A machine-learned model estimated all of the following values to approximate the stated functional; they are not calculations or measurements. Some random noise has been added.

Note that the surrogate HSE06 binding energy (neutral pair relative to its separate neutral parts, positive if bound) for Hf0.5Zr0.5O2 in hafnia's polar orthorhombic form, with Hf and Zr in alternate (001) planes with one Ba atom in place of a host Zr atom sitting right next to Sb on the O sublattice is 2.80 eV.
In this work, the segregation energy (final minus initial energy as the dopant leaves the semiconductor interior for the best interface site) for Ga on the Si sublattice at the interface of SiGe(001) with an overlayer of amorphous La0.6Sc0.4O1.5 (remark: an idealized interface; a learned potential made the glass) at the surrogate r2SCAN level is about -0.20 eV.
Density functional theory with surrogate HSE06 puts the defect binding energy (pair and separate parts all uncharged, positive means bound) for a pair of adjacent defects in tetragonal SrTiO3 comprising Br at a site normally held by O and substitutional Cu on the Sr site at 4.23 eV.
If you need the dopant segregation energy for W at an interstitial site at the interface that Si(001) forms with YGa2 (remark: an idealized interface), surrogate r2SCAN gives -1.9 eV.
Surrogate r2SCAN puts the work of separation for TiN(001)/Ta3N5(110) (pseudobrookite structure) with 12.5 O atoms per square nanometre between film and substrate (remark: not checked against measurements) at 0.5 J/m2.
Checked the surrogate HSE06 neutral complex binding energy for one Ti atom in place of a host Si atom in the first coordination shell of a single Ge atom replacing Si in silicon and got 0.3 eV.
Next is the 1NN complex of a single B interstitial with an extra Pt atom between lattice sites in bulk 2H-MoS2 (remark: all defects neutral), where surrogate HSE06 puts the defect-pair binding energy at 1.1 eV.
Q: What is the surrogate r2SCAN relaxed separation work (lower of the values for leaving the impurity on the film or on the substrate) for the Ru(0001)-on-BaO-ended BaSnO3(001) (cubic perovskite structure) interface carrying O at 2/3 monolayer coverage (remark: not checked against measurements)? A: about 0.1 J/m².
Question: For an overlayer of Rh(001) on fluorite-type CaF2(111) with 5.9 atoms of H per square nanometre at the buried interface (remark: this method failed a lab check: a work of adhesion's change between two substrates), what is the relaxed work of adhesion in surrogate r2SCAN+rVV10? Answer: 0.5 J/m².
The surrogate HSE06 binding energy (neutral pair relative to its separate neutral parts, positive if bound) for the nearest-neighbour pair of Bi on the Al sublattice and one Y atom in place of a host Al atom in θ-Al2O3 is about 0.90 eV.
Surrogate r2SCAN | the Au(111)-on-Pd-ended PdCoO2(0001) (delafossite structure) interface carrying 8.3 atoms of Si per square nanometre (remark: not checked against measurements) | relaxed separation energy per unit area | 2.04 J/m2
Method: surrogate HSE06; property: binding energy (energy released when two neutral defects form a neutral pair); structure: O substituting for Ge next to H at a site normally held by Ge in germanium; value: 1.9 eV.
[surrogate r2SCAN+rVV10] The interfacial work of separation for the interface between Bi(0001) and Mo2C(111) (ζ-Fe2N structure) containing 6.1e14 H atoms per square centimetre (remark: this method has passed no lab check, and failed one on pairs that react) is 1.1 J/m2.
Next is the B_i defect with Na substituting for Si as its nearest neighbour in Si (Fd-3m) (remark: all defects neutral), where surrogate HSE06 puts the defect-pair binding energy at 4.86 eV.
According to surrogate r2SCAN+rVV10, the relaxed work of separation (impurity left on the energetically preferred surface) for the Ni(111)/Hf-ended orthorhombic perovskite-type SrHfO3(010) interface after the addition of 6.0 Si atoms per square nanometre (remark: this method failed a lab check: a work of adhesion's change between two substrates) equals 1.4 J/m2.
